* In31TaTe16S32 (Cm), (110) surface: ML-r²SCAN+rVV10 surface energy γ 0.5 J m-2
* Co<sub>2</sub>MnNPt (P4/mmm), (110)-oriented surface: ML-RPBE ΔE_O (RPBE) 0.1 eV
* monoclinic Ag2CMnO4 (P2/c, monoclinic), (001)-oriented surface: ML-r²SCAN+U E<sub>vac</sub> − E<sub>VBM</sub> 5.1 eV
* interface between Re<sub>3</sub>Mn and a-Al<sub>2</sub>O<sub>3</sub>: ML-DFT-r2SCAN (remark: a learned potential made the glass; this method failed a lab check) EWF 4.2 eV
* Ga<sub>2</sub>ScZn<sub>6</sub> (C2/m): ML-DFT-r2SCAN plasma frequency 5.9 eV
* AlC<sub>6</sub>La<sub>2</sub>Ti<sub>3</sub> (P-3m1), (02-21)-oriented surface: ML-RPBE OH adsorption energy (RPBE) -1.6 eV
* amorphous Ge19Te28Se53: ML-r²SCAN+rVV10 (remark: a learned potential made the glass) elastic modulus (E) 15 GPa
* LaInO3/KTaO3 on PrScO3(001): an ML model of a dielectric-dependent hybrid + SOC (remark: this method failed a lab check) conduction band lineup (KTaO<sub>3</sub> measured from LaInO<sub>3</sub>) -1.4 eV
* hexagonal Ta<sub>2</sub>AlC(0001)/CrTe<sub>2</sub>(20-1) (C2/m) interface: ML-r²SCAN+rVV10 (remark: this method failed a lab check) work of separation 2.7 J m-2
* Bi<sub>3</sub>PbRh<sub>4</sub> (P-6m2), (21-30)-oriented surface: ML-DFT-r2SCAN vacuum work function 4.3 eV
* Fe<sub>4</sub>Sc<sub>6</sub>Si<sub>15</sub>Zn<sub>15</sub> (P-42m): ML-DFT-r2SCAN enthalpy of formation -0.3 eV/atom
* LaNiSn2 (Cmcm): ML-DFT-r2SCAN (remark: without LO-TO splitting) highest-frequency Γ mode without LO–TO splitting 227 1/cm
* Pt<sub>3</sub>RhSr<sub>2</sub>Zn<sub>4</sub> (P-4m2), (114)-oriented surface: ML-DFT-r2SCAN surface energy γ 1.1 J m-2
* PbS<sub>6</sub>Sr<sub>5</sub> (C2/m), Eu-on-Pb substitution (EuPb): ML-r²SCAN+rVV10 with HSE06 band edges (remark: further charges may be stable) E(+/0) - E<sub>VBM</sub> 1.2 eV
* SrTh13RuTe13 (Cm): ML-DFT-r2SCAN bulk modulus 68 GPa
* As<sub>2</sub>Fr<sub>2</sub>In<sub>2</sub>O (C2/m): ML-r²SCAN+rVV10 electron band mass 0.19 m₀
* fcc Pt(111)/SiO<sub>2</sub>(100) (P4<sub>1</sub>2<sub>1</sub>2) interface: ML-r²SCAN+rVV10 with HSE06 band edges (remark: this method failed a lab check) φ<sub>Bn</sub> 4.3 eV
* monolayer PtTe2 on Ru(11-20): ML-r²SCAN+rVV10 with HSE06 band edges (remark: this method failed a lab check) φ<sub>Bn</sub> 1.2 eV
* H<sub>4</sub>HgK<sub>2</sub> (Fddd), (110)-oriented surface: ML-DFT-r2SCAN surface energy γ 0.2 J m-2
* AuCu3 on 6H-SiC(000-1): ML-r²SCAN with HSE06 band edges (remark: this method failed a lab check) φ<sub>Bn</sub> 1.1 eV
* Nb2RuNiSn2 (I-42d), (110) surface, from the bulk band edges: ML-DFT-r2SCAN E<sub>vac</sub> − E<sub>VBM</sub> 4.6 eV
* amorphous Si78La22 oxide: ML-DFT-r2SCAN (remark: a learned potential made the glass) energy of formation per atom -3.1 eV/atom
* In<sub>2</sub>S<sub>4</sub>Zn (I-42m): ML-DFT-r2SCAN (remark: without LO-TO splitting) highest-frequency Γ mode without LO–TO splitting 332 1/cm
* brownmillerite-type Ca<sub>2</sub>Al<sub>2</sub>O<sub>5</sub>(110)/orthorhombic LaYO<sub>3</sub>(100) interface, coincidence cell 2: ML-r²SCAN+rVV10 with HSE06 band edges valence band lineup (Ca<sub>2</sub>Al<sub>2</sub>O<sub>5</sub> measured from LaYO<sub>3</sub>) 0.7 eV